About these data: all values are estimated by a machine-learned model of the named method and are neither calculated nor measured. Some random noise has been added.

Density functional theory with ML-estimated HSE06 puts the binding energy (neutral pair relative to its separate neutral parts, positive if bound) for Pt occupying one In site directly beside a vacancy on the In sublattice in bixbyite In2O3 at about 0.8 eV.
For a system consisting of C occupying one Si site in the interfacial region of YIn3/Si(110) (remark: an idealized interface), the ML-estimated r2SCAN segregation energy per atom (most stable interface position minus a position inside the semiconductor) is -0.7 eV.
If ML-estimated r2SCAN+rVV10 is used for a film of NiAl(110) on α-MoB-type WB(112) with Ti impurities at 4.3e14 cm⁻² at the interface (remark: this method has passed no lab check, and failed one on pairs that react), the resulting relaxed separation work is 2.57 J/m2.
For Pd(111) in contact with SiO2(101) (α-cristobalite structure) across an interface containing 1/4 ML of P (remark: not checked against measurements), the ML-estimated r2SCAN relaxed work of separation (cost per unit area of detaching the film, with the impurity on the more favourable face) is 0.1 J/m².
We consider an interface holding B at a coverage of 0.91 ML between Ta(110) and Fe2P-type Pd2Si(10-11) (remark: this method has passed no lab check, and failed one on pairs that react), for which the ML-estimated r2SCAN+rVV10 relaxed interfacial work of separation is 2.8 J/m2.
Estimated relaxed interfacial work of separation for the CuZn(110)/ZrN(001) (rock salt structure) interface after the addition of 9.5e14 atoms/cm² of C (remark: not checked against measurements) (ML-estimated r2SCAN): 1.2 J/m².
Our ML-estimated HSE06 estimate of the pairwise binding energy for Sb substituting for Ge directly beside substitutional As on the O site in GeO2 (P42/mnm) (remark: all defects neutral) is about 1.9 eV.
As for a cluster of two Te and one Mg substituted next to a vacancy in germanium, the overall cluster binding energy (all species neutral, positive when more stable than the fully separated parts) with ML-estimated HSE06 comes out at about 6.8 eV.
Within the ML-estimated HSE06 approximation, the defect-defect binding energy for Hf occupying one La site and N substituting for O side by side in LaAlO3 (remark: all defects neutral) takes the value 3.7 eV.
The ML-estimated r2SCAN number for the segregation energy per atom (most stable interface position minus a position inside the semiconductor) of a single As atom replacing Si at the plane of contact between HfGa3 (relaxed from COD 1522705) and Si(110) (remark: an idealized interface) is -0.8 eV.
Entry for a film of Au(001) on C-ended tungsten carbide-type WC(0001) with Zr at a dose of 9.1e14 cm^-2 at the interface (remark: this method has passed no lab check, and failed one on pairs that react): ML-estimated r2SCAN+rVV10 interfacial work of separation = 3.2 J/m2.
The ML-estimated r2SCAN impurity-modified work of separation for an interface holding H at an areal density of 4.1 nm^-2 between TiN(001) and corundum-type Al2O3(0001) (remark: not checked against measurements) is 0.08 J/m².
At the ML-estimated r2SCAN level, the segregation energy (final minus initial energy as the dopant leaves the semiconductor interior for the best interface site) for an interface between amorphous HfSiO4 and Si(001) containing a single vanadium interstitial (remark: an idealized interface; a learned potential made the glass) is 0.4 eV.
